Task: estimate the ML-r2SCAN+rVV10 with HSE06 band edges result for Ir(001) on top of wurtzite-type GaN(10−10).
Answer: Ec − EF at the interface 1.65 eV

Task: estimate the ML-r2SCAN+rVV10 with HSE06 band edges result for Ag(001) on top of trigonal boria-type B2O3(01−11).
Answer: Ec − EF at the interface 2.72 eV

Q: What does ML-r2SCAN+rVV10 with HSE06 band edges give for Pb(001) on Sc2Si2O7(111) (thortveitite structure)?
A: The Ec − EF at the interface is 2.07 eV.

Q: What does ML-r2SCAN+rVV10 with HSE06 band edges give for Cu(111) on top of fluorite-type BaF2(110)?
A: The Ec − EF at the interface is 4.08 eV.